# Learned estimates of DFT results for materials that may not exist

At the ML-r2SCAN level, SrGdBi (I4/mmm) (remark: without LO-TO splitting) shows a highest zone-center phonon of 135 cm⁻¹.

According to ML-r2SCAN, Ir/V site exchange in VIr$_3$ (Pm$\bar{3}$m) (charge: 0) has an energy to exchange two nearby atoms of 2.17 eV.

At the ML-r2SCAN level, Cs3ZrZnCo6Sb9 (Amm2) shows a shear modulus of 17.2 GPa.

At the ML-r2SCAN+D4 level, a neutral Te monovacancy in Ge$_5$Te$_6$ (R$\bar{3}$m) (tellurium chemical potential at its upper limit) shows a formation energy of 0.81 eV.

According to ML-r2SCAN, amorphous Nb68Ca22Mo10 oxide (remark: a learned potential made the glass) has a static dielectric constant of 19.4.

According to ML-r2SCAN+rVV10, NaF (100) [Fm$\bar{3}$m] on an YCuO$_2$ (11$\bar{2}$2) [P6$_3$/mmc] substrate, lattice match 2 (remark: this method failed a lab check) has a work of separation of 0.71 J/m².

At the ML-r2SCAN+rVV10 with HSE06 band edges level, the Ru (0001)/TiO2-terminated SrTiO$_3$ (001) interface shows an electron barrier of 0.39 eV.

At the ML-PBE0 level, Fr4TlPb2BiF12 (R-3) shows a predicted band gap of 4.93 eV.

At the ML-r2SCAN level, Mg$_8$Al (Cmcm) shows a shear modulus of 22.8 GPa.

At the ML-r2SCAN level, a (114) slab of Hf$_3$ZrN (Immm) shows a surface energy of 2.00 J/m².

According to ML-r2SCAN, K$_5$InAs$_4$O$_{10}$ (Pm) has a hole mass of 2.89 m_e.

At the ML-r2SCAN+rVV10 level, Ge2Se3 (C2) shows a predicted band gap of 1.57 eV.

According to ML-r2SCAN+rVV10, a (001) slab of RbLa(SO$_3$)$_2$ (C2/c) has an ionization energy of 6.00 eV.

According to ML-r2SCAN, quasi-harmonic to first order, Tm$_2$NiSi (Amm2) has a mean linear thermal expansion at 300 K by r2SCAN of 10.8 10⁻⁶/K.

At the ML-HSE06 level, Sr$_2$In$_5$Ag$_7$Au (P4/mmm) shows a predicted band gap of 0.00 eV.

At the ML-r2SCAN+rVV10 level, a (101) slab of FrNa$_2$PS$_4$ (I$\bar{4}$2m) shows a surface energy of 0.35 J/m².

According to ML-r2SCAN with HSE06 band edges, Ni$_5$Ga$_3$ on top of c-BN (001) (remark: this method failed a lab check) has an electron barrier of 3.30 eV.

At the ML-r2SCAN+rVV10 with HSE06 band edges level, Ag-site Sm in CsAgO (I4/mmm) (at the allowed chemical potentials that minimize its formation energy) (remark: further charges may be stable) shows a formation energy with Fermi level in mid gap of 5.27 eV.

According to ML-r2SCAN with HSE06 band edges, Be vacancy in BeCr2Se4 (Fd-3m) (remark: further charges may be stable) has a transition level above valence band (+1/0) of 0.09 eV.

According to ML-r2SCAN, a film of Cd$_3$Nb on amorphous SiO$_2$ (remark: a learned potential made the glass; this method failed a lab check) has an effective work function of 3.79 eV.

According to ML-r2SCAN, a neutral In monovacancy in Sr$_2$In$_7$Pd$_3$Au$_9$ (P$\bar{6}$) (indium chemical potential at its upper limit) has a formation energy of 1.25 eV.

At the ML-r2SCAN+rVV10 level, Cs$_5$TaTl$_2$As$_4$ (Pnma) shows a bulk modulus of 15.5 GPa.

At the ML-r2SCAN level, amorphous As74Y26 oxide (remark: a learned potential made the glass) shows a formation energy of -2.31 eV/atom.

According to ML-r2SCAN+rVV10 with HSE06 band edges, P-site S in SrCaP$_2$ (P$\bar{6}$2m) (remark: further charges may be stable) has a transition level above valence band (0/-1) of 0.32 eV.